hexagonal Hf4C2BiP [P-6m2]
functional: ML-r²SCAN
interband ε_2 at 0.5 eV: 48

tetragonal LaPtSiN [P4/nmm]
functional: ML-r²SCAN
interband ε_2 at 0.5 eV: 16.0

Mg2NiGe [P4/mmm]
functional: ML-r²SCAN
interband ε_2 at 0.5 eV: 65

AlNbMo2 [Fm-3m]
functional: ML-r²SCAN
interband ε_2 at 0.5 eV: 94